Estimates for ideal, clean interfaces

compound & functional & remark & result \\
\hline
Pmn2$_1$ Ag$_3$PS$_4$ (010) deposited on P6$_3$mc ZnS (10$\bar{1}$0) [4H polytype] & surrogate r2SCAN+rVV10 & - & ideal work of separation (W$_{sep}$) 0.51 J/m2 \\
Pnnm RuAs$_2$ (101) deposited on P$\bar{4}$m2 CdZnTe$_2$ (001) [zincblende (100)] & surrogate r2SCAN+rVV10 & - & ideal work of separation (W$_{sep}$) 1.15 J/m2 \\
C2/c CaAl4O7(100) on P-4m2 Si3Ge(210) [diamond structure (310)] & surrogate r2SCAN+rVV10 & - & ideal work of separation (W$_{sep}$) 1.53 J/m2 \\
Ccce AuSn$_4$ (010) deposited on Pm$\bar{3}$m SrHg (100) & surrogate r2SCAN+rVV10 & - & ideal work of separation (W$_{sep}$) 1.85 J/m2 \\
P6$_3$/mmc Zr$_2$InN (0001) deposited on Fd$\bar{3}$m SrPd$_2$ (111) & surrogate r2SCAN+rVV10 & - & ideal work of separation (W$_{sep}$) 2.43 J/m2 \\
I4$_1$/amd Sn (100) deposited on I$\bar{4}$2m Cu$_2$CdSiTe$_4$ (001) & surrogate r2SCAN+rVV10 & this method failed a lab check: work of separation & ideal work of separation (W$_{sep}$) 0.62 J/m2 \\
Re(0001) on Ti-ended Ti2SC(0001) (211 MAX structure) & surrogate r2SCAN+rVV10 & this method has passed no lab check, and failed one on pairs that react & separation work 5.09 J/m2 \\
P2$_1$2$_1$2$_1$ BaGeO$_3$ (001) deposited on R$\bar{3}$ La$_4$Ti$_3$O$_{12}$ (01$\bar{1}$2) & surrogate r2SCAN+rVV10 & - & ideal work of separation (W$_{sep}$) 1.15 J/m2 \\
Al(001) on Ta2C(0001) (anti-CdI2 structure) & surrogate r2SCAN+rVV10 & this method has passed no lab check, and failed one on pairs that react & separation work 4.41 J/m2 \\
P4$_2$/mnm TaO$_2$ (110) deposited on P2$_1$/c La$_2$Si$_2$O$_7$ (001) & surrogate r2SCAN+rVV10 & this method failed a lab check: work of separation & ideal work of separation (W$_{sep}$) 1.4 J/m2 \\
I4/m Hf$_5$Te$_4$ (100) deposited on Fm$\bar{3}$m Au (111) & surrogate r2SCAN+rVV10 & - & ideal work of separation (W$_{sep}$) 1.51 J/m2 \\
Pnma Pd$_3$B (010) deposited on P$\bar{3}$m1 Ta$_2$C (0001) & surrogate r2SCAN+rVV10 & - & ideal work of separation (W$_{sep}$) 4.19 J/m2 \\
Nb$_2$O$_5$ (111) with a Zn (0001) overlayer & surrogate r2SCAN+rVV10 & this method failed a lab check: a work of adhesion's change between two substrates & separation work 0.47 J/m2 \\
Os(0001) on PtSi(210) (MnP structure) & surrogate r2SCAN+rVV10 & this method has passed no lab check, and failed one on pairs that react & separation work 3.67 J/m2 \\
I4/mmm Pt$_2$Si (101) deposited on P6$_3$/mmc Tb (10$\bar{1}$1) & surrogate r2SCAN+rVV10 & - & ideal work of separation (W$_{sep}$) 3.72 J/m2 \\
Pm$\bar{3}$m PrMg (111) deposited on P$\bar{6}$m2 WN (10$\bar{1}$0) & surrogate r2SCAN+rVV10 & - & ideal work of separation (W$_{sep}$) 2.65 J/m2 \\
Fm$\bar{3}$m Rh$_2$P (110) deposited on Fd$\bar{3}$m Si (110) & surrogate r2SCAN+rVV10 & this method failed a lab check: work of separation & ideal work of separation (W$_{sep}$) 3.43 J/m2 \\
P42/mnm MoO2(001) on Pnma LaBO3(101) & surrogate r2SCAN+rVV10 & this method failed a lab check: work of separation & ideal work of separation (W$_{sep}$) 1.53 J/m2 \\
Pm-3m YAg(110) on R-3m YOF(01-12) & surrogate r2SCAN+rVV10 & this method failed a lab check: work of separation & ideal work of separation (W$_{sep}$) 1.18 J/m2 \\
TaN-terminated tungsten carbide-structured TaN (10$\bar{1}$1) with a Ga (010) overlayer & surrogate r2SCAN+rVV10 & this method has passed no lab check, and failed one on pairs that react & separation work 2.36 J/m2 \\
P63/mmc V2GaC(0001) on Fm-3m Co(100) & surrogate r2SCAN+rVV10 & - & ideal work of separation (W$_{sep}$) 5.64 J/m2 \\
P6/mmm TaB$_2$ (0001) deposited on P6$_3$/mcm Zr$_5$Al$_3$C (0001) & surrogate r2SCAN+rVV10 & - & ideal work of separation (W$_{sep}$) 4.68 J/m2 \\
Fd$\bar{3}$m MgCu$_2$ (100) deposited on Cmc2$_1$ Rb$_2$Se$_3$ (010) & surrogate r2SCAN+rVV10 & this method failed a lab check: work of separation & ideal work of separation (W$_{sep}$) 1.06 J/m2 \\
Fd$\bar{3}$m Bi$_2$Ir$_2$O$_7$ (110) deposited on P4/mbm Hf$_3$Ge$_2$ (110) & surrogate r2SCAN+rVV10 & - & ideal work of separation (W$_{sep}$) 4.46 J/m2 \\
P2$_1$/c Co$_2$Al$_9$ (001) deposited on Fm$\bar{3}$m LiH (100) & surrogate r2SCAN+rVV10 & this method failed a lab check: work of separation & ideal work of separation (W$_{sep}$) 1.18 J/m2 \\
Pnma PdGe (011) deposited on P6$_3$/mmc Er (10$\bar{1}$0) & surrogate r2SCAN+rVV10 & - & ideal work of separation (W$_{sep}$) 3.7 J/m2 \\
Pm$\bar{3}$m TmAu (100) deposited on Fm$\bar{3}$m ErAs (100) & surrogate r2SCAN+rVV10 & - & ideal work of separation (W$_{sep}$) 2 J/m2 \\
Fd-3m PrPt2(111) on Ccce AuSn4(010) & surrogate r2SCAN+rVV10 & - & ideal work of separation (W$_{sep}$) 2.5 J/m2 \\
P6$_3$/mmc Zr$_2$InN (0001) deposited on Fd$\bar{3}$m NdPt$_2$ (111) & surrogate r2SCAN+rVV10 & - & ideal work of separation (W$_{sep}$) 3.51 J/m2 \\
I4/m Ti$_4$O$_5$ (100) deposited on P4/nmm TaMoN (001) & surrogate r2SCAN+rVV10 & - & ideal work of separation (W$_{sep}$) 2.13 J/m2 \\
I4/mcm Fe$_2$B (101) deposited on P$\bar{6}$m2 NbN (10$\bar{1}$2) & surrogate r2SCAN+rVV10 & - & ideal work of separation (W$_{sep}$) 3.69 J/m2 \\
Pnma SrCaSi (001) deposited on P6$_3$mc MgTe (11$\bar{2}$0) & surrogate r2SCAN+rVV10 & - & ideal work of separation (W$_{sep}$) 0.83 J/m2 \\